Rough figures, taken from calculations and perturbed at random

We ran approximate HSE on a H_i-V_O pair in ordered Hf0.5Zr0.5O2 (Pc, no. 7) (modeled as an ordered alloy) (remark: the atom fills the vacancy) and found that its (+/−) thermodynamic transition level above the valence band edge is 4.7 eV.

We ran approximate HSE on a Ga_i-Sc_Ga pair in hexagonal GaN (remark: the host may rearrange around Sc_Ga–Ga_i(0)) and found that its Eb (neutral pair from neutral constituents, > 0 is attractive) is 0.16 eV.

When La on Zr's site next to Nb on Zr's site in monoclinic ZrO2 (P21/c) is calculated with approximate HSE, the Eb (La_Zr^{-} + Nb_Zr^{0} -> (La_Zr-Nb_Zr)^{-}, > 0 is attractive) is 0.32 eV.

When migration of the La_Ti–V_Ti pair in rutile TiO2 (charge state -5) is calculated with approximate HSE (remark: The guest and the vacancy have formal charges of one sign, so they may repel, and be kept together only by the definition), the migration energy (Em) for three-dimensional transport is 1.55 eV.

We ran approximate HSE on a Sr_Hf-La_Hf pair in monoclinic HfO2 (remark: the host may rearrange around La_Hf–Sr_Hf(0); the host may rearrange around Sr_Hf(0)) and found that its Eb (La_Hf^{0} + Sr_Hf^{0} -> (La_Hf-Sr_Hf)^{0}, > 0 is attractive) is 0.58 eV.

When a Sn_Si-Ga_Si pair in alpha-quartz SiO2 (P3221, no. 154) is calculated with approximate HSE, the Eb (Ga_Si^{0} + Sn_Si^{0} -> (Ga_Si-Sn_Si)^{0}, > 0 is attractive) is -0.67 eV.

We ran approximate HSE on a H_i-H_i pair in wurtzite AlN (P63mc, no. 186) and found that its Eb (H_i^{-} + H_i^{-} -> (H_i-H_i)^{2-}, > 0 is attractive) is -0.2 eV.

We ran approximate r²SCAN on As hopping between interstitial positions in fluorite-type CaF2 (charge state -1) and found that its migration barrier in the (1 1 1) plane is 0.41 eV.